# Predictions of a model fitted to DFT for known or invented materials

Calculations on tetragonal Pb3Se2S4 [I-42d] with ML-r²SCAN yield a highest figure of merit for piezoelectric energy harvesting of 1.2 GPa.

With ML-r²SCAN, we obtain for trigonal ZrTeS [P3m1] a highest figure of merit for piezoelectric energy harvesting of 0.4 GPa.

Calculations on CsTmSiTe4 [P212121] with ML-r2SCAN+rVV10 and r2SCAN yield a highest figure of merit for piezoelectric energy harvesting of 0.1 GPa.

With ML-r²SCAN, we obtain for Sn3TiO5 [P21] a highest figure of merit for piezoelectric energy harvesting of 1.7 GPa.

With ML-r²SCAN, we obtain for rhombohedral MgMnTi2O6 [R3] a highest figure of merit for piezoelectric energy harvesting of 0.5 GPa.

Calculations on triclinic MgAl2S3Se [P1] with ML-r2SCAN+rVV10 and r2SCAN yield a highest figure of merit for piezoelectric energy harvesting of 1.4 GPa.

With ML-r²SCAN, we obtain for monoclinic Ba3CdMg4F16 [Cm] a highest figure of merit for piezoelectric energy harvesting of 7.4 GPa.

Calculations on orthorhombic KBa4(BO3)3 [Ama2] with ML-r²SCAN yield a highest figure of merit for piezoelectric energy harvesting of 0.5 GPa.

With ML-r2SCAN+rVV10 and r2SCAN, we obtain for tetragonal Al3Cu3Ge3Se5S13 [P-4n2] a highest figure of merit for piezoelectric energy harvesting of 0.1 GPa.

Calculations on trigonal SrCoRuO6 [P312] with ML-PBEsol+U yield a highest figure of merit for piezoelectric energy harvesting of 2.1 GPa.

With ML-r2SCAN+rVV10 and r2SCAN, we obtain for tetragonal Ba8TeP4Se [I-42d] a highest figure of merit for piezoelectric energy harvesting of 0.1 GPa.

With ML-r2SCAN+rVV10 and r2SCAN, we obtain for tetragonal CuGa2AsTe2 [I-4m2] a highest figure of merit for piezoelectric energy harvesting of 0.2 GPa.

Calculations on monoclinic Li21VFe9O32 [Cc] with ML-r2SCAN+U and HSE06 yield a highest figure of merit for piezoelectric energy harvesting of 1.2 GPa.

Calculations on tetragonal Ag2ScAlSe4 [I-4] with ML-r2SCAN+rVV10 and r2SCAN yield a highest figure of merit for piezoelectric energy harvesting of 1.5 GPa.

Calculations on rhombohedral NaCaAt3 [R3c] with ML-r2SCAN+rVV10 and r2SCAN yield a highest figure of merit for piezoelectric energy harvesting of 0.1 GPa.

With ML-r2SCAN and HSE06, we obtain for orthorhombic La3GaO6 [Cmc2_1] a highest figure of merit for piezoelectric energy harvesting of 0.7 GPa.

Calculations on triclinic CuNi2SeO6 [P1] with ML-r2SCAN+U and HSE06 yield a highest figure of merit for piezoelectric energy harvesting of 11.8 GPa.

With ML-r²SCAN, we obtain for rhombohedral LaBV2O8 [R3m] a highest figure of merit for piezoelectric energy harvesting of 3.0 GPa.

With ML-r2SCAN+rVV10 and r2SCAN, we obtain for orthorhombic SeBr4 (selenium tetrabromide) [P2_12_12_1] a highest figure of merit for piezoelectric energy harvesting of 0.0 GPa.

With ML-r²SCAN, we obtain for tetragonal KGe2N3 [P4bm] a highest figure of merit for piezoelectric energy harvesting of 0.8 GPa.

With ML-r2SCAN+rVV10 and r2SCAN, we obtain for MgGaCrTe2Se2 [P1] a highest figure of merit for piezoelectric energy harvesting of 0.3 GPa.

With ML-r²SCAN, we obtain for orthorhombic NaAg2AsO4 [Pmn2_1] a highest figure of merit for piezoelectric energy harvesting of 10.9 GPa.

Calculations on monoclinic Na10Hg2TeSe4S2 [Cm] with ML-r²SCAN yield a highest figure of merit for piezoelectric energy harvesting of 0.9 GPa.

With ML-r²SCAN, we obtain for BaCd3O4 [P-43m] a highest figure of merit for piezoelectric energy harvesting of 14.8 GPa.

With ML-r2SCAN+U and HSE06, we obtain for tetragonal SrBiVO4 [I4mm] a highest figure of merit for piezoelectric energy harvesting of 3.7 GPa.

With ML-r²SCAN, we obtain for monoclinic CsTi3O(AsO4)(As2O7)2 [Cm] a highest figure of merit for piezoelectric energy harvesting of 1.1 GPa.

Calculations on tetragonal AgAlGeS4 [I-4] with ML-r2SCAN+rVV10 and r2SCAN yield a highest figure of merit for piezoelectric energy harvesting of 0.9 GPa.

Calculations on MgIn2SnO6 [R3] with ML-r²SCAN yield a highest figure of merit for piezoelectric energy harvesting of 1.0 GPa.

With ML-r²SCAN, we obtain for NaH2AsO4 [Pna21] a highest figure of merit for piezoelectric energy harvesting of 1.2 GPa.

With ML-r2SCAN+rVV10 and r2SCAN, we obtain for monoclinic Zr2O3S3 [Pm] a highest figure of merit for piezoelectric energy harvesting of 0.4 GPa.

Calculations on trigonal InNbBO3N [P3] with ML-r²SCAN yield a highest figure of merit for piezoelectric energy harvesting of 0.9 GPa.

With ML-r²SCAN, we obtain for Zn3HgTeS3 [Cc] a highest figure of merit for piezoelectric energy harvesting of 0.6 GPa.